Machine-learning estimates for real and hypothetical materials

Calculations on an Y(0001) contact to BiOBr monolayer with ML-r2SCAN+rVV10 with HSE06 band edges (remark: this method failed a lab check) yield an n-type Schottky barrier height of -0.71 eV.

Calculations on a Co2Si(001) [Pnma]/ScAlN2(110) [Pmc2_1] [wurtzite (10-10)] stack, fit 2 with ML-r2SCAN+rVV10 with HSE06 band edges (remark: this method failed a lab check) yield an n-type Schottky barrier height of 1.97 eV.

With ML-DFT (r2SCAN), we obtain for In7 P8 S32 Y1 (I-4) a high-frequency dielectric constant ε_∞ (r2SCAN) of 5.35.

With ML-DFT (r2SCAN), we obtain for the a-SiO2/a-HfO2 heterostructure with a ternary oxide interlayer of 50 cation% Sr and 50 cation% Th (remark: a learned potential made the glass; this method failed a lab check; the HfO2 is largely crystalline) a change in threshold voltage of -0.797 V.

With ML-DFT (r2SCAN), we obtain for the (201) surface of Ge2 Pd8 S1 (C2/m) a surface energy of 1.18 J/m².

Calculations on a-Te–Ba–O (24.2 at.% Te, 13.6 at.% Ba and 62.1 at.% O) with ML-r2SCAN+rVV10 (remark: a learned potential made the glass) yield a density of 5.30 g cm⁻³.

Calculations on a-Zr–Y–Si–O (25.1 at.% Zr, 6.5 at.% Y, 2.8 at.% Si and 65.6 at.% O) with ML-r2SCAN+rVV10 (remark: a learned potential made the glass) yield a ΔE_form of -3.66 eV/atom.

Calculations on YRh/CdS(10-10) with ML-DFT (r2SCAN) yield an interfacial energy of -1.18 J/m².

Calculations on a GaN channel with an a-ZrO1.45N0.36 dielectric with ML-r2SCAN with hybrid band edges (remark: a learned potential made the glass; this method failed a lab check) yield a conduction band offset (CBO, Zr1O1.45N0.36 minus GaN) of 0.81 eV.

Calculations on Zn9Ni3Ir2Pd5 (Immm) with ML-DFT (r2SCAN) yield a shear modulus of 63 GPa.

Calculations on MoAl5/Si(001) with ML-r2SCAN with HSE06 band edges (remark: this method failed a lab check) yield an n-type Schottky barrier height of 0.46 eV.

With ML-DFT (r2SCAN), we obtain for the (230) surface of Ni1 Ti1 W1 (Pmna) a vacuum work function of 4.30 eV.

With ML-r2SCAN+rVV10 with HSE06 band edges, we obtain for F-43m AlSb(110) on P-3m1 SrMg2N2(0001) a barrier height for holes going from AlSb to SrMg2N2 of 0.57 eV.

Calculations on Mg2CdSiOS3 (Cm) with ML-DFT (r2SCAN) yield an ε_∞ of 5.05.

Calculations on the neutral Zn vacancy (VZn) in Ac1 Al1 O4 Zn1 (Cmcm) (zinc-rich environment) with ML-DFT (r2SCAN) yield an energy of formation of 4.72 eV.

With ML-r2SCAN+rVV10 with HSE06 band edges, we obtain for a HoTe(100) [Fm-3m]/SrTe(100) [Fm-3m] stack (remark: this method failed a lab check; 4f levels left out) an n-type Schottky barrier height of 0.31 eV.

Calculations on Cr5 Mn6 Ru1 (Immm) with ML-DFT (r2SCAN) yield a plasma frequency of 3.76 eV.

With ML-r2SCAN0, we obtain for LiCa7(IO4)(SO4)7 (P1) a formation energy from the elements of -2.17 eV/atom.

Calculations on Au1 Li1 Ni1 Sc3 Zn3 (P-6) with ML-DFT (r2SCAN) yield a bulk modulus B of 88 GPa.

Calculations on an InxAl1−xP (x = 0.875)/In0.125Al0.5625Ga0.3125P heterostructure (substrate: GaAs(110)) with ML-HSE06 + spin-orbit coupling (remark: this method failed a lab check) yield a barrier height for electrons going from In0.875Al0.125P to In0.125Al0.5625Ga0.3125P of 0.09 eV.

With ML-DFT (r2SCAN), we obtain for Co3 Sb4 Ta3 (I-43d) (at T = 300 K) an isotopically pure lattice thermal conductivity of 4.1 W/m·K.

Calculations on Fm-3m HfN(100) on P42/mnm FeGa3(001) with ML-r2SCAN+rVV10 (remark: this method failed a lab check) yield a work per unit area to separate the interface into two free surfaces of 2.29 J/m².

Calculations on a-Si–La–O–N (28.9 at.% Si, 8.2 at.% La, 48.4 at.% O and 14.5 at.% N) with ML-hybrid DFT (HSE06) (remark: a learned potential made the glass) yield an estimated bandgap with tail states of 4.62 eV.

With ML-HSE06 + spin-orbit coupling, we obtain for an InxAl1−xSb (x = 0.8125)/InxAl1−xSb (x = 0.625) heterostructure (substrate: InAs(001)) (remark: this method failed a lab check) a barrier height for electrons going from In0.8125Al0.1875Sb to In0.625Al0.375Sb of 0.19 eV.

Calculations on Ag2 Ga1 Sr2 (C2/m) with ML-DFT (r2SCAN) yield a bulk modulus B of 36.6 GPa.

With ML-PBEsol + spin-orbit coupling, we obtain for Ce1 Te1 Ti1 (P4/nmm) a resistivity ρ at 300 K of 66 uOhm cm.

With ML-DFT (r2SCAN), we obtain for the Ag–Zn exchange defect in Ag1 Sc2 Zn2 (C2/c) (charge: 0) a total energy change on exchanging the positions of two nearby atoms of 0.03 eV.

Calculations on LaYO3(100) [Pnma] on Bi2TeO5(100) [Aem2] with ML-r2SCAN+rVV10 with HSE06 band edges yield a barrier height for holes going from LaYO3 to Bi2TeO5 of -0.46 eV.

Calculations on Sr4Li2CdGe3S12 (P21/m) with ML-r2SCAN+rVV10 yield an isotopically pure average lattice thermal conductivity at 300 K (r2SCAN, BTE) of 0.81 W/m·K.

Calculations on a-SiCN:H (22 at.% Si, 17 at.% C, 15 at.% N and 46 at.% H, ρ = 2.283 g/cm³) with ML-DFT (r2SCAN) (remark: a learned potential made the glass) yield an ε(0) of 6.27.

Calculations on a Ca(100) [Fm-3m]/MgTiO3(0001) [R-3] stack with ML-r2SCAN+rVV10 with HSE06 band edges (remark: this method failed a lab check) yield an n-type Schottky barrier height of 0.47 eV.

Calculations on SrAu2GeS4 (I222) with ML-r2SCAN+rVV10 yield an effective mass of electrons of 0.40 m_e.